A fitted model's guesses for materials that may not exist (not simulated directly)

Task: estimate the ML-r²SCAN+rVV10 result for La$_{5}$GeSe$_{4}$ [I4/m, No. 87].
Answer: bulk modulus 71 GPa

Task: estimate the ML-HSE06 + spin-orbit coupling result for the junction between In$_{0.4375}$Al$_{0.375}$Ga$_{0.1875}$As and AlSb$_{0.5625}$As$_{0.4375}$, coherently strained to (001)-oriented InP (remark: this method failed a lab check).
Answer: hole barrier from the first layer into the second -0.2 eV

Q: What does ML-r²SCAN give for the (031) surface of CaYCuAu [Amm2]?
A: The surface energy is 0.9 J/m2.

Task: estimate the ML-r²SCAN result for YMg$_{2}$Bi$_{4}$ [Immm, No. 71].
Answer: plasma frequency 4.7 eV

Q: What does ML-r²SCAN+rVV10 with HSE06 band edges give for the tin(100)/silver gallium sulfide (101) interface (remark: this method failed a lab check)?
A: The electron barrier is 1.0 eV.

Q: What does ML-r²SCAN give for Ti$_{16}$Nb$_{15}$C$_{24}$ [R3m, No. 160]?
A: The shear modulus is 169 GPa.

Q: What does ML-HSE06 + spin-orbit coupling give for In0.9375Ga0.0625As0.875P0.125/AlAs0.6875Sb0.3125 on InP(001) (remark: this method failed a lab check)?
A: The hole barrier from the first layer into the second is 0.2 eV.

Q: What does ML-HSE give for non-crystalline silicon titanium oxide (Ti/(Si+Ti) = 0.33) (remark: a learned potential made the glass)?
A: The estimated gap with tail states is 4.8 eV.

Q: What does ML-r²SCAN give for Sr$_{2}$Nb$_{18}$NiO$_{48}$ [C222, No. 21]?
A: The shear modulus is 58 GPa.

Q: What does ML-r²SCANh give for Ba$_{2}$YCu$_{5}$S$_{6}$ [C2/m, No. 12]?
A: The static dielectric constant is 14.

Task: estimate the ML-r²SCAN result for amorphous Y55Si20Al16Ta9 oxide (remark: a learned potential made the glass).
Answer: formation energy -3.4 eV/atom

Task: estimate the ML-r²SCAN+rVV10 result for a film of copper(001) on lithium phosphate (010) (remark: this method failed a lab check).
Answer: work of separation 0.6 J/m²